# Learned estimates of DFT results for possibly hypothetical materials

According to ML-r²SCAN, (Ga,Ra)Ox-inserted amorphous SiO2/HfO2 (inserted cations: 50% Ga, 50% Ra) (remark: a learned potential made the glass; this method failed a lab check; the HfO2 is largely crystalline) has a change in threshold voltage of -0.662 V.

According to ML-r²SCAN, Ca2Mg5Pb8O22F2 (C2/m) has a bulk modulus K of 113 GPa.

According to ML-r2SCAN with HSE06 band edges, Mo3S4 on top of Ge(111) (remark: this method failed a lab check) has an n-type SBH of 0.49 eV.

At the ML-r²SCAN level, BiRh5Br4 (Immm) shows a shear modulus of 15.7 GPa.

According to ML-r2SCAN+rVV10, the (211) facet of Cs6LiHf3ZnHg3 (I4/mmm) has a specific surface energy of 0.28 J m-2.

According to ML-r2SCAN+rVV10, BaAl4Te7 (Pmn21) (at 300 K) has a lattice thermal conductivity without isotope scattering of 0.52 W/(m K).

At the ML-r²SCAN level, largely disordered BaW on amorphous Al2O3 with 4.5 O/nm² between them (remark: a learned potential made the glass; this method failed a lab check) shows an effective work function of 2.94 eV.

At the ML-r2SCAN with HSE06 band edges level, TiCr2 on top of In2AsP(110) (remark: this method failed a lab check) shows an n-type SBH of -0.08 eV.

At the ML-r2SCAN+rVV10 level, C13H16N2O2 (Cc) shows a static dielectric constant ε0 of 3.82.

At the ML-r2SCAN+rVV10 level, CdN2O4·3H2O (P-1) shows an effective mass of a hole (m*h) of 9.0 m0.

At the ML-r2SCAN with HSE06 band edges level, Mg_In in AgCd2InS4 (silver cadmium indium sulfide) (Pmn2_1) (remark: further charges may be stable) shows a (-1/0) acceptor level above the valence band of 0.21 eV.

At the ML-r²SCAN level, the (132) facet of LaHf2ZrN5 (lanthanum hafnium zirconium nitride) (Cmcm) shows a specific surface energy of 1.60 J m-2.